Estimates, from a fitted model

Columns: ML-estimated band gap energy [electronvolts]; ML-estimated atomic volume [Å³]
Pr₀.₇C₁.₃O₃ | 4.38, 12.55
CdPt₂Se₃ | 0.86, 21.3
BeGeP₂ | 1.83, 17.40
Zn₂Ho₂Se₅ | 2.11, 24.7
AsPO₃ | 4.53, 15.13
BaTe₀.₉₉₉₃I₀.₀₀₀₇ | 3.41, 42.1
Na₀.₃₈Zn₀.₅Ge₁.₅In₀.₆₂N₃ | 2.60, 12.78
CsPSe3 | 2.13, 32.9